Surrogate-model predictions

formula, symmetry, case, theory, remark, result
β-silicon nitride, -, S(N)–Mg(Si), ML-HSE06 hybrid DFT, shallow levels aren't counted, E_c − ε(0/-) 4.79 eV
HfO2, Pca21, Fe on Hf's site next to interstitial O, ML-estimated HSE06 hybrid DFT, shallow levels aren't counted, E_c − ε(-/3-) 3.55 eV
wurtzite gallium nitride, "P6₃mc, hexagonal", Ge(Ga)–Cl(N), ML-HSE06 hybrid DFT, shallow levels aren't counted, E_c − ε(3+/+) 1.11 eV
wurtzite zinc oxide, "P6₃mc, hexagonal", Cᵢ–Cl(O), ML-estimated HSE06 hybrid DFT, shallow levels aren't counted, E_c − ε(3+/2+) 1.97 eV